Estimates from a network trained on simulations for possibly hypothetical materials (not first-principles results).

formula & space group & system & theory & remark & result \\
\hline
Cu$_2$Sb/Si(001) Schottky junction, with Sb segregated at the interface & - & - & ML-r2SCAN & - & interface energy per unit area 0.67 J/m^2 \\
V$_5$Si$_3$/β-Ga$_2$O$_3$(100) Schottky junction & - & - & ML-r2SCAN & - & interface energy per unit area 1.01 J/m^2 \\
cubic CoGa(110) contact to orthorhombic MoO$_3$(100) & - & - & ML-r²SCAN+rVV10 with HSE06 band edges & this method failed a lab check & Schottky barrier Φ$_n$ 0.22 eV \\
TmO & P6$_3$/m & - & ML-r2SCAN & - & formation enthalpy -3.27 eV/atom \\
Tm$_2$Hf$_2$ZrMoN$_6$ & P-1 & - & ML-r2SCAN & - & electron-phonon resistivity at 300 K 45.3 uOhm cm \\
CaSc$_3$Nb$_2$Al$_3$O$_{15}$ & P-31m & - & ML-r2SCAN & without LO-TO splitting & highest Γ-point phonon frequency 883 cm⁻¹ \\
Os(0001)/WSi$_2$(110) & - & - & ML-r²SCAN+rVV10 & this method failed a lab check & interfacial work of separation 5.27 J/m^2 \\
Re(0001) on SrVO3(110) (cubic perovskite structure) & - & - & ML-r²SCAN+rVV10 & this method failed a lab check & interfacial work of separation 1.76 J/m^2 \\
Sn$_2$GeO$_4$ & Pbam & - & ML-r²SCAN+rVV10 & - & predicted band gap E$_g$ 1.40 eV \\
PrIrNi & Imma & (001) facet & ML-RPBE & - & O adsorption energy (RPBE) -1.20 eV \\
amorphous SiO$_2$/HfO$_2$ with a mixed-oxide dipole layer (50% Mg, 50% V, 3.6×10¹⁴ cations/cm²) & - & - & ML-r2SCAN & a learned potential made the glass; this method failed a lab check; the HfO2 is largely crystalline & threshold voltage shift -0.202 V \\
amorphous Ga24Si13Te49Se14 & - & - & ML-r²SCAN+D3 & a learned potential made the glass & formation energy -0.22 eV/atom \\